Output of a DFT surrogate for known or invented materials (not calculations):

At the ML-r2SCAN+rVV10 level, amorphous In33As12Se31S24 (at.%) (remark: a learned potential made the glass) shows an average nearest-neighbor bond length of 2.590 angstrom.

According to ML-r2SCAN+rVV10, amorphous (Nb2O5)0.442(Ta2O5)0.225(TiO2)0.333 (remark: a learned potential made the glass) has an average nearest-neighbor bond length of 1.951 angstrom.

At the ML-r2SCAN+rVV10 level, amorphous Hf76Ag24 oxide (remark: a learned potential made the glass) shows an average nearest-neighbor bond length of 2.179 angstrom.

According to ML-r2SCAN+rVV10, amorphous Zr0.44Y0.27Ba0.18Sc0.11O0.83N0.53 (remark: a learned potential made the glass) has an average nearest-neighbor bond length of 2.325 angstrom.

According to ML-r2SCAN+rVV10, amorphous Ga15Ge22Te63 (at.%) (remark: a learned potential made the glass) has an average nearest-neighbor bond length of 2.673 angstrom.

According to ML-r2SCAN, amorphous Sr41W26Ta18Hf15 (at.%) (remark: a learned potential made the glass) has an average nearest-neighbor bond length of 3.367 angstrom.

According to ML-r2SCAN+rVV10, amorphous (SrO)0.813(Al2O3)0.07(ZnO)0.118 (remark: a learned potential made the glass) has an average nearest-neighbor bond length of 2.425 angstrom.

At the ML-r2SCAN+rVV10 level, amorphous (ZnO)0.616(Ga2O3)0.182(Al2O3)0.075(SrO)0.126 (remark: a learned potential made the glass) shows an average nearest-neighbor bond length of 2.017 angstrom.